Estimates for ideal, clean interfaces

Formula & Method & Remark & Work of separation [J/m²] \\
\hline
VIr$_3$(100) (Pm$\bar{3}$m)/magnesium oxide (100) (Fm$\bar{3}$m) & estimated r²SCAN+rVV10 & this method failed a lab check: work of separation & 1.2 \\
copper(100) (Fm$\bar{3}$m)/polonium(100) (Pm$\bar{3}$m) & estimated r²SCAN+rVV10 & - & 1.5 \\
I4/mcm Hf2Si(001) on Imma Ca3GeO(121) & estimated r²SCAN+rVV10 & this method failed a lab check: work of separation & 1.3 \\
ZrIr$_3$(111) (Pm$\bar{3}$m)/molybdenum diselenide (0001) (P6$_3$/mmc) & estimated r²SCAN+rVV10 & this method failed a lab check: work of separation & 1.8 \\
Fm-3m Cu(100) on P6/mmm LaZn5(10-10) & estimated r²SCAN+rVV10 & - & 2.8 \\
copper(111)/BaO-terminated barium stannate (001) interface & estimated r²SCAN+rVV10 & this method failed a lab check: a work of adhesion's change between two substrates & 0.7 \\
zirconium disilicide (010) (Cmcm)/strontium tungstate (112) (I4$_1$/a) & estimated r²SCAN+rVV10 & this method failed a lab check: work of separation & 1.5 \\
Y(0001) on Ta-ended TaN(10−11) (tungsten carbide structure) & estimated r²SCAN+rVV10 & this method has passed no lab check, and failed one on pairs that react & 3.1 \\
YIr$_2$(100) (Fd$\bar{3}$m)/palladium(100) (Fm$\bar{3}$m) & estimated r²SCAN+rVV10 & - & 4.2 \\
lanthanum monoselenide (100) (Fm$\bar{3}$m)/niobium diselenide (0001) (P6$_3$/mmc) & estimated r²SCAN+rVV10 & - & 1.9 \\
arsenic(0001) (R$\bar{3}$m)/Sb$_2$Te$_2$Se(0001) (R$\bar{3}$m) & estimated r²SCAN+rVV10 & this method failed a lab check: work of separation & 0.3 \\
thorium mononitride (100) (Fm$\bar{3}$m)/molybdenum disilicide (001) (I4/mmm) & estimated r²SCAN+rVV10 & - & 2.6 \\
IrGe$_4$(0001) (P3$_1$21)/niobium phosphide (101) (I4$_1$md) & estimated r²SCAN+rVV10 & - & 2.8 \\
P4/mmm TiAl(110) on F-43m CdSe(100) & estimated r²SCAN+rVV10 & this method failed a lab check: work of separation & 1.7 \\
strontium molybdate (001) (I4$_1$/a)/Bi$_2$GeO$_5$(110) (Cmc2$_1$) & estimated r²SCAN+rVV10 & - & 0.7 \\
aluminum(111) (Fm$\bar{3}$m)/zirconium monosilicide (001) (Cmcm) & estimated r²SCAN+rVV10 & - & 2.4 \\
Pbcn W2C(111) on Fm-3m Ir(111) & estimated r²SCAN+rVV10 & - & 5.1 \\
potassium tetrachloroplatinate (201) (P4/mmm)/barium metasilicate (001) (P2$_1$2$_1$2$_1$) & estimated r²SCAN+rVV10 & - & 0.3 \\
molybdenum ditelluride (0001) (P6$_3$/mmc)/scandium vanadate (100) (I4$_1$/amd) & estimated r²SCAN+rVV10 & - & 0.4 \\
distrontium germanide (001) (Pnma)/aluminum nitride (10$\bar{1}$0) (P6$_3$mc) & estimated r²SCAN+rVV10 & - & 1.3 \\
silicon ditelluride (10$\bar{1}$0) (P$\bar{3}$m1)/RbYS$_2$(10$\bar{1}$4) (R$\bar{3}$m) & estimated r²SCAN+rVV10 & this method failed a lab check: work of separation & 0.3 \\
Pm-3m TiIr3(111) on P63/mmc Ta3AlC2(0001) & estimated r²SCAN+rVV10 & - & 5.9 \\
chromium(110)/Ti-terminated Ti$_2$GaC(0001) interface & estimated r²SCAN+rVV10 & this method has passed no lab check, and failed one on pairs that react & 4.4 \\
R-3 ZnPtF6(01-12) on R-3c Ga2O3(01-12) & estimated r²SCAN+rVV10 & - & 1 \\